A neutral Cu vacancy in Cu2AlSe2S (space group Cc) (Cu-rich) was studied in ML-r2SCAN, where its energy of formation equals 1.20 eV.
A neutral V vacancy in LiFeVO4 (space group Imma) (V-rich) was studied in ML-r2SCAN, where its energy of formation equals 6.29 eV.
A neutral N vacancy in Hf2La2N3 (space group R-3m) (N-rich) was studied in ML-r2SCAN, where its energy of formation equals 4.13 eV.
The neutral Va_{Eu} defect in ZnCoEu (space group Pnma) (Eu-rich) was studied in ML-r2SCAN, where its energy of formation equals 2.21 eV.
The neutral Va_{Fe} defect in Pt7Fe12Ba2 (space group P-6) (Fe-rich) was studied in ML-r2SCAN, where its energy of formation equals 0.85 eV.
Within ML-r2SCAN, the neutral Va_{O} defect in Pt2Ga2O7 (space group Fd-3m) (O-rich) is found to have an energy of formation of 2.55 eV.
Within ML-r2SCAN, the neutral Va_{Zr} defect in ordered Zr0.5Ti1.5GaC (space group I4/mmm) (Zr-rich) is found to have an energy of formation of 5.35 eV.
The neutral Va_{O} defect in Ni2Al4TeO10 (space group P1) (O-rich) was studied in ML-r2SCAN, where its energy of formation equals 4.00 eV.